Throughout this document, values are a machine-learned model's estimates of what the named functional would produce, not calculations or measurements. Some random noise has been added.

The value we adopt for the surrogate r2SCAN+rVV10 work of adhesion (energy per area to part the interface into relaxed surfaces, leaving the impurity where the energy is lower) of Cu (111) on LiTaO3 (10-10) with 0.21 ML of C where the two meet (remark: this method failed a lab check: a work of adhesion's change between two substrates) is 1.1 J m-2.
At the surrogate DFT-r2SCAN level, the relaxed work of separation (impurity left on the energetically preferred surface) for the Al (001)/β-gallia-structured Ga2O3 (010) boundary decorated with Si at a dose of 5.1e14 cm^-2 (remark: not checked against measurements) is 1.23 J m-2.
Note on an interface holding C at an areal density of 8.2 nm^-2 between Pt (001) and α-cristobalite-structured SiO2 (101) (remark: not checked against measurements): relaxed film-substrate work of separation with surrogate DFT-r2SCAN is 0.11 J m-2.
We consider an overlayer of Ti (0001) on Al-terminated Ti2AlC (0001) with 3.5 atoms/nm² of H at the buried interface (remark: this method has passed no lab check, and failed one on pairs that react), for which the surrogate r2SCAN+rVV10 relaxed adhesion energy (work per area to split the interface, minimized over which surface keeps the impurity) is 3.4 J m-2.
Using surrogate r2SCAN+rVV10, we find that the interfacial work of separation for an interface holding F at a dose of 1.0e15 cm^-2 between Cu (111) and LaGaO3 (100) (remark: this method failed a lab check: a work of adhesion's change between two substrates) is about 1.55 J m-2.
With surrogate DFT-r2SCAN, the relaxed separation work for Hf-terminated SrHfO3 (101) covered first with 1/4 ML of Cl and then with Ni (111) (remark: not checked against measurements) is 0.2 J m-2.
Surrogate DFT-r2SCAN work of separation (relaxed, with the impurity staying on whichever surface gives the lower energy) for an overlayer of Ni (111) on IrO2 (110) with 7.5e14 atoms/cm² of Si at the buried interface (remark: not checked against measurements): about 3.25 J m-2.
Surrogate DFT-r2SCAN predicts the work of separation (relaxed, with the impurity staying on whichever surface gives the lower energy) for the Mg (0001)/Ti2N (111) stack with 10.9 atoms/nm² of Zr between the layers (remark: not checked against measurements) to be about 2.1 J m-2.
The short answer is that the surrogate DFT-r2SCAN relaxed work of separation (cost per unit area of detaching the film, with the impurity on the more favourable face) for the Pd (111)/baddeleyite-structured ZrO2 (-111) interface with F at an areal density of 3.0 nm^-2 (remark: not checked against measurements) is 1.08 J m-2.
The entry for Sn (100) on Mo2B (101) with an amount of Mn equivalent to 1.25 ML where the two meet (remark: not checked against measurements) records the surrogate DFT-r2SCAN impurity-modified work of separation as 2.8 J m-2.
[surrogate DFT-r2SCAN] The relaxed work of separation (impurity left on the energetically preferred surface) for an interface holding O at 0.60 monolayer coverage between Cu (111) and SrO-terminated SrTiO3 (001) (remark: not checked against measurements) is 0.41 J m-2.
For Pd (001)/ZnO (10-10) with 4.8 atoms/nm² of O between film and substrate (remark: not checked against measurements), surrogate DFT-r2SCAN gives the relaxed work of adhesion as about 0.8 J m-2.
According to surrogate DFT-r2SCAN, the work of adhesion (energy per area to part the interface into relaxed surfaces, leaving the impurity where the energy is lower) for the Sn (100)/LiTaO3 (10-10) interface after the addition of an amount of F equivalent to 0.56 ML (remark: not checked against measurements) equals 0.64 J m-2.
This section concerns an overlayer of Pt (001) on PtCoO2 (01-12) with 4.3 atoms/nm² of Ti at the buried interface (remark: this method has passed no lab check, and failed one on pairs that react), whose relaxed work of separation (cost per unit area of detaching the film, with the impurity on the more favourable face) in surrogate r2SCAN+rVV10 is 2.8 J m-2.
Here the work of separation for a film of Ag (111) on SrO (001) with 9.8 atoms of H per square nanometre at the interface (remark: not checked against measurements) is given by surrogate DFT-r2SCAN as 0.82 J m-2.
The surrogate r2SCAN+rVV10 value of the relaxed interfacial work of separation for Pd-terminated PdCoO2 (0001) covered first with 11.7 atoms/nm² of C and then with TiAl (101) (remark: this method has passed no lab check, and failed one on pairs that react) is 3.8 J m-2.
Property: interfacial work of separation (both surfaces relaxed, impurity retained by the one that binds it more strongly); system: a layer of Sn (100) on a substrate of HfN (001) with a sheet density of 2.7e14 Si atoms per cm² sandwiched between them (remark: this method has passed no lab check, and failed one on pairs that react); surrogate r2SCAN+rVV10 value: 1.3 J m-2.
Note on an interface holding C at 5.1 atoms per nm² between Cu (111) and B2O3 (01-11) (remark: this method failed a lab check: a work of adhesion's change between two substrates): relaxed separation energy per unit area with surrogate r2SCAN+rVV10 is 0.3 J m-2.
